Estimates for ideal, clean interfaces

We ran ML-predicted r2SCAN+rVV10 on Fe(110) on top of Cr₃C(011) and found that its work of separation is 5.27 J/m².